# Learned estimates of DFT results for possibly hypothetical materials

a-Hf-Sc-O (cation ratio Hf:Sc = 63:37)
functional: ML-r2SCAN+rVV10
remark: a learned potential made the glass
modulus of elasticity in tension: 146 GPa

amorphous Sr-doped HfO<sub>2</sub> (10 cation % Sr)
functional: ML-r2SCAN+rVV10
remark: a learned potential made the glass
modulus of elasticity in tension: 136 GPa

cobalt-iron-zirconium metallic glass (63 at.% Co, 20 at.% Fe and 17 at.% Zr)
functional: ML-r2SCAN
remark: a learned potential made the glass; the modulus is about 15% above a fully relaxed glass's
modulus of elasticity in tension: 138 GPa

a-Zn-Sn-Ga-Al-O (cation ratio Zn:Sn:Ga:Al = 35:29:25:11)
functional: ML-r2SCAN+rVV10
remark: a learned potential made the glass
modulus of elasticity in tension: 116 GPa

amorphous arsenic-antimony-selenium (65 at.% As, 12 at.% Sb and 23 at.% Se)
functional: ML-r2SCAN+rVV10
remark: a learned potential made the glass
modulus of elasticity in tension: 24.4 GPa

a-Hf-Sc-Zr-O (cation ratio Hf:Sc:Zr = 38:31:31)
functional: ML-r2SCAN+rVV10
remark: a learned potential made the glass
modulus of elasticity in tension: 143 GPa

amorphous Ti7Te65Se28
functional: ML-r2SCAN+rVV10
remark: a learned potential made the glass
modulus of elasticity in tension: 19.3 GPa

a-Hf-Y-O (cation ratio Hf:Y = 74:26)
functional: ML-r2SCAN+rVV10
remark: a learned potential made the glass
modulus of elasticity in tension: 140 GPa

nickel-molybdenum-germanium-boron metallic glass (75 at.% Ni, 14 at.% Mo, 4 at.% Ge and 7 at.% B)
functional: ML-r2SCAN
remark: a learned potential made the glass; the modulus is about 15% above a fully relaxed glass's
modulus of elasticity in tension: 134 GPa

a-Al<sub>27.3</sub>Zr<sub>15.4</sub>O<sub>28.7</sub>N<sub>28.7</sub>
functional: ML-r2SCAN+rVV10
remark: a learned potential made the glass
modulus of elasticity in tension: 166 GPa

a-Hf-Al-Si-O (cation ratio Hf:Al:Si = 59:26:15)
functional: ML-r2SCAN+rVV10
remark: a learned potential made the glass
modulus of elasticity in tension: 137 GPa

amorphous Zr49N47Ti4 at 2.334 g/cm³
functional: ML-r2SCAN+rVV10
remark: a learned potential made the glass
modulus of elasticity in tension: 186 GPa

amorphous Si83Ni17 oxynitride with 42% N
functional: ML-r2SCAN+rVV10
remark: a learned potential made the glass
modulus of elasticity in tension: 138 GPa

a-Si-Bi-Al-O (cation ratio Si:Bi:Al = 42:30:28)
functional: ML-r2SCAN+rVV10
remark: a learned potential made the glass
modulus of elasticity in tension: 67 GPa

amorphous Ge28As36Te28S8
functional: ML-r2SCAN+rVV10
remark: a learned potential made the glass
modulus of elasticity in tension: 27.8 GPa

zirconium-carbon metallic glass (95 at.% Zr and 5 at.% C, 2.324 g/cc)
functional: ML-r2SCAN+rVV10
remark: a learned potential made the glass
modulus of elasticity in tension: 75 GPa